Predictions of a model fitted to DFT for possibly hypothetical materials (not first-principles results)

With ML-r2SCAN+rVV10, we obtain for C₆H₁₀Se₂ in #14 a hole effective mass mh* of 2.7 m_0. With ML-r²SCAN, we obtain for Mg6Ga3Fe16Ni4Pt5 in I-43m a ΔEf of -0.2 eV/atom.